crystal & symmetry & method & density ρ [g/cm³] \\
\hline
CaNi2PdGa4 & R-3m, rhombohedral & ML-r2SCAN & 6.89 \\